Values estimated by a neural network (not calculations).

K₂HgO₂ (110) [I4/mmm] on top of Ge₂As₂Te₅ (0001) [P-3m1] by ML-r²SCAN+rVV10 with HSE06 band edges => valence offset (film less substrate) -0.96 eV
Ba₂BiSbO₆ (10-11) [R-3] on top of Si (111) [Fd-3m], lattice match 3 by ML-r²SCAN+rVV10 with HSE06 band edges => valence offset (film less substrate) -0.59 eV